Neural-network predictions for known or invented materials

- Al1 Co2 Sc6 (Immm): ML-r2SCAN reflectance at a wavelength of 550 nm 55 %
- Ga6 Ni2 P1 (Immm): ML-r2SCAN reflectance at a wavelength of 550 nm 60 %
- Mg1 Pd6 Sc1 Si4 (Pm): ML-r2SCAN reflectance at a wavelength of 550 nm 50 %
- C1 Gd1 Os2 P1 (Cmcm): ML-r2SCAN reflectance at a wavelength of 550 nm 46 %
- Ga2 In1 Sn1 (Pnnm): ML-r2SCAN reflectance at a wavelength of 550 nm 88 %
- La2 Ni4 Pt1 Si3 (P-4m2): ML-r2SCAN reflectance at a wavelength of 550 nm 52 %
- Pd6 Te1 (R-3m): ML-r2SCAN reflectance at a wavelength of 550 nm 57 %
- Bi1 Hg3 Mg4 (Pmma): ML-r2SCAN reflectance at a wavelength of 550 nm 76 %
- C1 Ca6 O4 Ti2 Zr10 (P1): ML-r2SCAN reflectance at a wavelength of 550 nm 49 %
- Cr3 Ga1 N2 (P63/mmc): ML-r2SCAN reflectance at a wavelength of 550 nm 50 %
- Sc3 Se2 Y1 (R-3m): ML-r2SCAN reflectance at a wavelength of 550 nm 44 %
- Ca6 Co1 N22 Zr24 (C2/m): ML-r2SCAN+rVV10 reflectance at a wavelength of 550 nm 48 %
- Ag4 Li1 S10 Tl5 (C2/m): ML-r2SCAN+rVV10 reflectance at a wavelength of 550 nm 31 %
- Pt1 Ru1 Y2 (P-1): ML-r2SCAN reflectance at a wavelength of 550 nm 55 %
- B4 Ir5 Sr2 (Fmmm): ML-r2SCAN reflectance at a wavelength of 550 nm 47 %
- Hf9 In2 Ti1 (P4/mmm): ML-r2SCAN reflectance at a wavelength of 550 nm 58 %
- Li11 N36 Ti24 (Pmmm): ML-r2SCAN reflectance at a wavelength of 550 nm 38 %
- Ba2 Ge1 Zn3 (Cm): ML-r2SCAN reflectance at a wavelength of 550 nm 47 %
- Zr2Pd12Si7 (P-3): ML-r2SCAN reflectance at a wavelength of 550 nm 51 %
- Ga1 Ta7 (P3): ML-r2SCAN reflectance at a wavelength of 550 nm 56 %
- Co2 Ga3 Th1 (P6/mmm): ML-r2SCAN reflectance at a wavelength of 550 nm 51 %
- Pd3 Rh1 Se8 (R-3m): ML-r2SCAN+rVV10 reflectance at a wavelength of 550 nm 51 %
- type-II clathrate CsNa2Si17: ML-r2SCAN reflectance at a wavelength of 550 nm 29 %
- Mn2In (P63/mmc): ML-r2SCAN reflectance at a wavelength of 550 nm 49 %